| compound | functional | remark | result |
|---|---|---|---|
| junction between ZnSe and In0.5Al0.25Ga0.25As0.875Sb0.125 grown on InP(001) | ML-HSE06+SOC | this method failed a lab check | barrier height for holes going from ZnSe to In0.5Al0.25Ga0.25As0.875Sb0.125 -0.8 eV |
| junction between InGaAs (In fraction 0.6875) and ZnSTe (Te fraction 0.6875) grown on InP(001) | ML-HSE06+SOC | this method failed a lab check | barrier height for holes going from In0.6875Ga0.3125As to ZnS0.3125Te0.6875 0.3 eV |
| InAs0.625Sb0.375/AlAs0.6875Sb0.3125 on InP(110) | ML-HSE06+SOC | this method failed a lab check | barrier height for holes going from InAs0.625Sb0.375 to AlAs0.6875Sb0.3125 0.8 eV |
| InAs/AlAs0.625Sb0.375 on In0.375Al0.625As(001) | ML-HSE06+SOC | this method failed a lab check | barrier height for holes going from InAs to AlAs0.625Sb0.375 0.2 eV |
| junction between GaPSb (Sb fraction 0.625) and Hg0.25Cd0.1875Mg0.5625S grown on AlAs0.25Sb0.75(110) | ML-HSE06+SOC | this method failed a lab check | barrier height for holes going from GaP0.375Sb0.625 to Hg0.25Cd0.1875Mg0.5625S 1.8 eV |
| In0.375Al0.5625Ga0.0625N/In0.0625Ga0.9375N on GaN(0001) | ML-HSE06+SOC | this method failed a lab check | barrier height for holes going from In0.375Al0.5625Ga0.0625N to In0.0625Ga0.9375N 0.0 eV |
| Al0.875Ga0.125As0.5P0.5/GaAs0.3125P0.6875 on GaAs(001) | ML-HSE06+SOC | this method failed a lab check | barrier height for holes going from Al0.875Ga0.125As0.5P0.5 to GaAs0.3125P0.6875 -0.5 eV |
| junction between AlGaAs (Al fraction 0.25) and In0.1875Al0.5625Ga0.25As grown on In0.125Ga0.875As(001) | ML-HSE06+SOC | this method failed a lab check | barrier height for holes going from Al0.25Ga0.75As to In0.1875Al0.5625Ga0.25As 0.2 eV |
| junction between AlSb and In0.625Al0.375As0.1875P0.8125 grown on GaAs(001) | ML-HSE06+SOC | this method failed a lab check | barrier height for holes going from AlSb to In0.625Al0.375As0.1875P0.8125 1.2 eV |
| junction between AlAsSb (Sb fraction 0.0625) and ZnSe grown on In0.375Al0.625As(001) | ML-HSE06+SOC | this method failed a lab check | barrier height for holes going from AlAs0.9375Sb0.0625 to ZnSe 0.5 eV |
| junction between ZnMgSe (Zn fraction 0.75) and GaAs grown on Zn0.25Mg0.75S(110) | ML-HSE06+SOC | this method failed a lab check | barrier height for holes going from Zn0.75Mg0.25Se to GaAs -1.2 eV |
| junction between GaN and In0.25Al0.375Ga0.375N grown on GaN(10−10) | ML-HSE06+SOC | this method failed a lab check | barrier height for holes going from GaN to In0.25Al0.375Ga0.375N 0.0 eV |
| junction between InGaP (In fraction 0.3125) and InGaAs (In fraction 0.0625) grown on GaAs(110) | ML-HSE06+SOC | this method failed a lab check | barrier height for holes going from In0.3125Ga0.6875P to In0.0625Ga0.9375As -0.5 eV |
| junction between GaAs and In0.4375Al0.125Ga0.4375As0.5P0.5 grown on In0.875Al0.125P(110) | ML-HSE06+SOC | this method failed a lab check | barrier height for holes going from GaAs to In0.4375Al0.125Ga0.4375As0.5P0.5 0.3 eV |
| junction between AlGaAs (Al fraction 0.5) and Ge grown on AlAs0.6875Sb0.3125(110) | ML-HSE06+SOC | this method failed a lab check | barrier height for holes going from Al0.5Ga0.5As to Ge -0.9 eV |
| CdSe0.3125Te0.6875/In0.8125Ga0.1875As on CdTe(001) | ML-HSE06+SOC | this method failed a lab check | barrier height for holes going from CdSe0.3125Te0.6875 to In0.8125Ga0.1875As -0.5 eV |